crystal	symmetry	system	method	remark	result
AlS	C2/m	carriers: electrons	ML-HSE06 with spin-orbit coupling where it matters, over all directions	-	mean electron mass 0.54 m_e
CdP$_2$O$_6$	P$\bar{3}$1m, trigonal	(10$\bar{1}$1) face	ML-r2SCAN	-	ionization energy 8.05 eV
Ni$_2$Al$_3$Au	P4/mmm, tetragonal	-	ML-r2SCAN	-	bulk modulus 159 GPa
monolayer MoSe$_2$ supported on NbC(100)	-	-	ML-r²SCAN+rVV10	-	unrelaxed work of separation 0.67 J/m²
66HfO$_2$·21ZrO$_2$·13TiO$_2$ glass	-	-	ML-r²SCAN+rVV10	a learned potential made the glass	Young's modulus 145 GPa
TbNbB$_2$C	R$\bar{3}$m, rhombohedral	(01$\bar{1}$5) face	ML-r2SCAN	-	surface energy 2.09 J/m2
Sr$_5$Si$_2$P$_6$	Pbam, orthorhombic	(010) face, from the bulk band edges	ML-HSE06	-	ionization energy 2.08 eV
SrFe$_2$O$_4$	P2$_1$/m, monoclinic	(001) face	an ML model of the study of adsorption in HSE06+D4 (starting from r²SCAN's structures)	-	adsorption energy of NH3 by HSE06+D4 -0.99 eV